According to an ML model of the study of adsorption in HSE06 (starting from r2SCAN's structures), the (21-31) surface of Fe36Cu5Sn24Ir15 (P-6m2) has a HSE06 adsorption energy of OH of -0.41 eV.
According to ML-r2SCAN, quasi-harmonic to first order, BaSrSi3O8 (P21/c) has a mean linear thermal expansion coefficient at 300 K from r2SCAN of 8.6 ppm/°C.
According to ML-DFT-r2SCAN, rhombohedral Mg$_2$PdSi (No. 155) has a formation energy of -0.43 eV/atom.
According to ML-DFT-r2SCAN, V and Sr on each other's sites in SrV2O6 (P21/c) (charge: 0) has a defect formation energy E$_{form}$ of a closely spaced antisite pair of 4.30 eV.